Estimates for ideal, clean interfaces

compound	functional	remark	work of separation [J/m²]
P$\bar{6}$m2 niobium nitride (10$\bar{1}$0) grown on Immm Rb$_{2}$PtS$_{2}$(011)	ML-predicted r²SCAN+rVV10	this method failed a lab check: work of separation	0.55
P63/mmc Nd(0001) on I4/mcm Hf2Si(101)	ML-predicted r²SCAN+rVV10	-	2.64
P2$_{1}$/m niobium triselenide (001) grown on P6/mmm SrAg$_{5}$(11$\bar{2}$1)	ML-predicted r²SCAN+rVV10	-	1.26
I4$_{1}$/amd tungsten monoboride (001) grown on Fm$\bar{3}$m scandium nitride (100)	ML-predicted r²SCAN+rVV10	this method failed a lab check: work of separation	3.26
thallium(0001) on a TiAl-terminated Ti$_{3}$AlN(111) (antiperovskite structure) substrate	ML-predicted r²SCAN+rVV10	this method has passed no lab check, and failed one on pairs that react	1.85
Fd$\bar{3}$m silicon(100) grown on Fm$\bar{3}$m thorium dioxide (110)	ML-predicted r²SCAN+rVV10	-	1.38
I4/mmm NbPd$_{3}$(001) grown on Fm$\bar{3}$m triiron aluminide (100)	ML-predicted r²SCAN+rVV10	-	5.33
cobalt aluminide (110) on a titanium dioxide (001) (anatase structure) substrate	ML-predicted r²SCAN+rVV10	this method failed a lab check: a work of adhesion's change between two substrates	1.4
Pm$\bar{3}$m TiTc(110) grown on P$\bar{3}$m1 dititanium oxide (10$\bar{1}$0)	ML-predicted r²SCAN+rVV10	-	4.81
Cmcm BaPd(010) grown on P$\bar{3}$m1 CaCd$_{2}$Sb$_{2}$(10$\bar{1}$1)	ML-predicted r²SCAN+rVV10	this method failed a lab check: work of separation	0.96
P2$_{1}$/c tantalum oxynitride (100) grown on Pm$\bar{3}$m Sr$_{3}$BiN(100)	ML-predicted r²SCAN+rVV10	-	2
Im$\bar{3}$m tantalum(110) grown on P6$_{3}$/mcm Zr$_{5}$Al$_{3}$C(10$\bar{1}$0)	ML-predicted r²SCAN+rVV10	-	4.23
I4/mmm WSi2(101) on Pm-3m ErMg(110)	ML-predicted r²SCAN+rVV10	-	3.22
I4/mmm NbPd$_{3}$(101) grown on Pnma beryllium aluminate (100)	ML-predicted r²SCAN+rVV10	this method failed a lab check: work of separation	2.93
Fm$\bar{3}$m lead sulfide (100) grown on Pmna PdP$_{2}$O$_{6}$(010)	ML-predicted r²SCAN+rVV10	-	0.55
P6$_{4}$22 tantalum disilicide (0001) grown on P6$_{3}$/mmc titanium aluminum carbide 312 (0001)	ML-predicted r²SCAN+rVV10	-	4.78